Learned estimates of DFT results for real and hypothetical materials.

amorphous Ge76Zn13Ba11 oxide was studied in ML-r²SCAN+rVV10 (remark: a learned potential made the glass), where its material density equals 4.4 g/cm3.
Within ML-r2SCAN meta-GGA, intermetallic Ga<sub>2</sub>Cu<sub>6</sub>NiIr<sub>3</sub> (P4/mmm, tetragonal) is found to have a free-carrier plasma frequency of 4.7 eV.
Within ML-HSE06 hybrid DFT, CrN<sub>3</sub>S<sub>4</sub>Cl<sub>4</sub> (P-1, triclinic) is found to have an estimated bandgap energy of 2.9 eV.
Within ML-r2SCAN meta-GGA, Nb2AuN (#166) is found to have a shear modulus of 76 GPa.
Within ML-r2SCAN meta-GGA, the (201) surface of Mg2TaTi12Co3 (Cmmm) is found to have a WF of 3.9 eV.
CaIr<sub>2</sub>O<sub>5</sub> (calcium iridium oxide) (P4/mmm, tetragonal) was studied in ML-r2SCAN meta-GGA, where its estimated bandgap energy equals 0.0 eV.
ZnNi<sub>2</sub>O<sub>4</sub> (zinc nickel oxide) (R3m, rhombohedral) was studied in ML-r²SCAN+rVV10, where its bulk modulus equals 193 GPa.
Within ML-r2SCAN meta-GGA, Hf6Sn2GePd2Ru4 (P-3m1) is found to have an estimated bandgap energy of 0.0 eV.